Neural-network predictions for possibly hypothetical materials (not first-principles results).

| crystal | space group | case | method | remark | result |
|---|---|---|---|---|---|
| amorphous Si63Ge19B10Y8 oxide | - | - | ML-DFT (r2SCAN) | a learned potential made the glass | static relative permittivity 4.95 |
| GaNi2Ti2Sb | I-42d | Te_{Sb} defect, in the growth that favours it most | ML-r2SCAN with HSE06 band edges | further charges may be stable | formation energy ΔE_f with the Fermi level at the center of the bandgap -0.05 eV |
| Ni3ZnO4(221) slab | Pm-3m | - | ML-DFT (r2SCAN) | - | valence band maximum below the vacuum level 4.70 eV |
| CoNiP6 | C2/m | - | ML-DFT (r2SCAN) | - | plasma frequency ω_p 2.30 eV |
| Ge3I4Br2 | P-3m1 | - | ML-r2SCAN+rVV10 | without LO-TO splitting | top zone-centre optical mode 191 cm⁻¹ |
| Ni12FeMn3 | P-6m2 | - | ML-DFT (r2SCAN) | - | plasma frequency ω_p 5.37 eV |
| Ba2NCl | Fd-3m | V_{Cl} defect | ML-DD-RSH-CAM | further charges may be stable | (0/−1) CTL above the VBM 2.40 eV |
| MgCoHf(PO4)3 | R3c | - | ML-r2SCAN+U | - | hole effective mass m_h* 3.6 m_e |
| a-Si0.7Ga0.3O1.85 in contact with WS2 monolayer | - | - | ML-r2SCAN with hybrid band edges | a learned potential made the glass; this method failed a lab check | barrier height for electrons going from WS2 to Si0.7Ga0.3O1.85 1.44 eV |
| Ge(100) covered by HfB2 | - | - | ML-r2SCAN with HSE06 band edges | this method failed a lab check | n-SBH 0.55 eV |
| HgSiO3 | P-1 | V_{Hg}[0] defect, Hg-rich | ML-DFT (r2SCAN) | - | ΔE_f 3.81 eV |
| Be16Si15CAs16P16 | P1 | - | ML-r2SCANh | - | E_f -0.34 eV/atom |
| Pca21 Bi2MoO6(100) covered by P-3m1 Ni2In3(0001) | - | - | ML-r2SCAN+rVV10 | this method failed a lab check | work of separation 0.95 J/m² |
| Hf2TiO6(001) slab | C2/c | from the bulk band edges | ML-DFT (r2SCAN) | - | valence band maximum below the vacuum level 7.12 eV |
| PtNi2Ca4 | Cc | - | ML-DFT (r2SCAN) | - | estimated bandgap 0.00 eV |
| VCa3O4 | C2/c | - | ML-PBEsol+U | without LO-TO splitting | top zone-centre optical mode 496 cm⁻¹ |
| Ni(001) in contact with NbC(001) | - | - | ML-r2SCAN+rVV10 | this method failed a lab check | work of separation 3.45 J/m² |
| Pm-3m MgPd(110) contact to R-3c Fe2O3(0001) | - | - | ML-r2SCAN+rVV10 with HSE06 band edges | this method failed a lab check | n-SBH 1.06 eV |
| Zr9Ni6B6Mo3N13 | I4/mmm | - | ML-DFT (r2SCAN) | - | E_f -1.28 eV/atom |
| InTiGe(010) slab | Cmcm | - | ML-DFT (r2SCAN) | - | electron work function 3.95 eV |
| Ta4HC3 | P63/mmc | - | ML-DFT (PBEsol) | - | bulk elastic modulus 306 GPa |
| SnSe monolayer in contact with Al(110) | - | - | ML-r2SCAN+rVV10 | - | energy per unit area to separate the interface into unrelaxed slabs 1.04 J/m² |
| monolayer MoSSe (Se side down) on RhTe2 | - | - | ML-r2SCAN+rVV10 with HSE06 band edges | this method failed a lab check | n-SBH 1.19 eV |
| V(110) in contact with B-ended NbB2(0001) | - | - | ML-r2SCAN+rVV10 | this method failed a lab check | work of separation 6.14 J/m² |